A fitted model's guesses for known or invented materials (not simulated directly).

We ran ML-HSE06 hybrid DFT on the (101) surface of AgMg2GaTe4 (I-42m) (from the bulk band edges) and found that its ionization potential (IP) is 5.88 eV.
We ran ML-r2SCAN meta-GGA on an amorphous SiO<sub>2</sub>/HfO<sub>2</sub> stack with an oxide layer whose cations are 75% promethium and 25% magnesium (remark: a learned potential made the glass; this method failed a lab check; the HfO2 is largely crystalline) and found that its ΔV<sub>th</sub> is -0.521 V.
We ran ML-r2SCAN meta-GGA on orthorhombic Mg<sub>5</sub>Ga<sub>2</sub>As<sub>6</sub> (Pbam, no. 55) and found that its shear modulus is 33.0 GPa.
We ran ML-r2SCAN+D3 on amorphous Sb17Ga17As13Te30Se23 (remark: a learned potential made the glass) and found that its formation energy E<sub>f</sub> is -0.20 eV per atom.
When Hf<sub>3</sub>Rh<sub>5</sub> deposited on AlGaN<sub>2</sub>(000-1) is calculated with ML-r2SCAN with HSE06 band edges (remark: this method failed a lab check), the E<sub>c</sub> − E<sub>F</sub> at the interface is 1.95 eV.
When the In<sub>0.75</sub>Al<sub>0.25</sub>As/AlAs<sub>0.5625</sub>Sb<sub>0.4375</sub> heterojunction (substrate: InP(001)) is calculated with ML-HSE06 + spin-orbit coupling (remark: this method failed a lab check), the valence band offset E<sub>v</sub>(In<sub>0.75</sub>Al<sub>0.25</sub>As) − E<sub>v</sub>(AlAs<sub>0.5625</sub>Sb<sub>0.4375</sub>) is 0.00 eV.
When a native C interstitial in triclinic C<sub>13</sub>H<sub>6</sub>S<sub>12</sub> (P-1, no. 2) is calculated with ML-HSE06 hybrid DFT (remark: further charges may be stable), the transition level ε(0/+) measured from the VBM is 0.50 eV.
We ran ML-HSE06 hybrid DFT on a (110)-oriented cubic LiInS<sub>2</sub> surface (Fd-3m, no. 227) (from the bulk band edges) and found that its ionization potential (IP) is 6.75 eV.
When monoclinic NaGe<sub>2</sub>AsSe<sub>6</sub> (C2/c, no. 15) (300 K) is calculated with ML-r2SCAN+rVV10, the lattice thermal conductivity κ<sub>pure</sub> of isotopically pure material is 0.73 W/(m·K).
When Ba2MnTeO6 (P21/c) is calculated with ML-r2SCAN+U, the shear modulus is 58 GPa.
We ran ML-r2SCAN+rVV10 on a (13-1)-oriented monoclinic TeAs<sub>5</sub>AuS surface (C2, no. 5) and found that its γ<sub>surf</sub> is 0.33 J m-2.
We ran ML-r2SCAN meta-GGA on ErAs deposited on Si(111), with segregated In and found that its interface energy per unit area is 0.92 J m-2.
We ran an ML model of a learned potential on glassy Ge–Si–Te–Se (5 at.% Ge, 21 at.% Si, 37 at.% Te and 37 at.% Se) and found that its specific mass is 4.03 g/cm3.
When tetragonal BaCoZnP (P4/nmm, no. 129) is calculated with ML-r2SCAN+rVV10, the E<sub>form</sub> is -0.61 eV per atom.
When the Ga_In + In_Ga antisite pair in orthorhombic In<sub>5</sub>Ga<sub>2</sub> (Ibam, no. 72) (charge: 0) is calculated with ML-r2SCAN meta-GGA, the defect formation energy E<sub>form</sub> of a closely spaced antisite pair is 0.15 eV.
We ran ML-DD-RSH-CAM on O-site N in cubic BaO (Fm-3m, no. 225) (remark: further charges may be stable) and found that its transition level ε(−/0) measured from the VBM is 3.38 eV.
When an amorphous SiO<sub>2</sub>/HfO<sub>2</sub> stack with an oxide layer whose cations are 75% strontium and 25% aluminum is calculated with ML-r2SCAN meta-GGA (remark: a learned potential made the glass; this method failed a lab check; the HfO2 is largely crystalline), the ΔV<sub>th</sub> is -0.889 V.
When amorphous N90B10 is calculated with ML-r2SCAN meta-GGA (remark: a learned potential made the glass; the modulus is about 15% above a fully relaxed glass's), the Young's modulus (Y) is 45.1 GPa.
We ran ML-HSE06 hybrid DFT on the (100) surface of Sb3BO6 (Cmc21) (from the bulk band edges) and found that its ionization potential (IP) is 6.19 eV.
When Al0.5Ga0.5P/Al0.25Ga0.75As0.625P0.375 on InP(001) is calculated with ML-HSE06 + spin-orbit coupling (remark: this method failed a lab check), the conduction band offset E<sub>c</sub>(Al<sub>0.25</sub>Ga<sub>0.75</sub>As<sub>0.625</sub>P<sub>0.375</sub>) − E<sub>c</sub>(Al<sub>0.5</sub>Ga<sub>0.5</sub>P) is 0.23 eV.
When Bi31TcAs16TeS31 (Pm) is calculated with ML-r2SCAN+rVV10, the estimated band gap E<sub>g</sub> is 0.33 eV.
When the (-212) surface of K7GaNb2O10 (P-1) is calculated with ML-r2SCAN meta-GGA, the γ<sub>surf</sub> is 0.45 J m-2.
When the (10-11) surface of Ti6WO12 (R-3) is calculated with ML-r2SCAN meta-GGA, the γ<sub>surf</sub> is 1.14 J m-2.
When monolayer arsenene on Ca2N is calculated with ML-r2SCAN+rVV10, the work per unit area to rigidly separate the interface is 1.72 J m-2.
When orthorhombic Cs<sub>3</sub>AgBi<sub>4</sub>Te<sub>4</sub>O<sub>4</sub> (Pnnm, no. 58) is calculated with ML-r2SCAN meta-GGA, the Tr(κ<sub>L</sub>)/3 of the isotopically pure material at 300 K (BTE, r2SCAN functional) is 0.54 W/(m·K).
We ran ML-r2SCAN meta-GGA on hexagonal Mn<sub>8</sub>CrCo<sub>4</sub>Rh<sub>3</sub> (P6<sub>3</sub>mc, no. 186) and found that its plasma frequency is 2.55 eV.
When a neutral Fe vacancy in Y3FeGa3 (C2/m) (Fe-rich) is calculated with ML-r2SCAN meta-GGA, the formation energy is 0.79 eV.
We ran ML-r2SCAN meta-GGA on orthorhombic SrZnGa<sub>2</sub>S<sub>5</sub> (Pna2<sub>1</sub>, no. 33) and found that its E<sub>form</sub> is -1.23 eV per atom.
When triclinic C<sub>13</sub>H<sub>13</sub>BrCuCl<sub>2</sub>O<sub>2</sub> (P-1, no. 2) is calculated with ML-HSE06 hybrid DFT, the estimated band gap E<sub>g</sub> is 2.97 eV.
We ran ML-r2SCAN+rVV10 on a Tl(0001) coating on ZrN(110) (remark: this method failed a lab check) and found that its work of separation W<sub>sep</sub> is 1.67 J m-2.
When triclinic CaFeAs<sub>2</sub>O<sub>7</sub> (P-1, no. 2) is calculated with ML-r2SCAN+U and HSE06, the total (electronic + ionic) dielectric constant is 10.7.
We ran ML-r2SCAN meta-GGA on glassy silicon tantalum yttrium oxynitride (Si<sub>0.7</sub>Ta<sub>0.23</sub>Y<sub>0.07</sub>O<sub>1.898</sub>N<sub>0.121</sub>) (remark: a learned potential made the glass) and found that its formation energy E<sub>f</sub> is -2.83 eV per atom.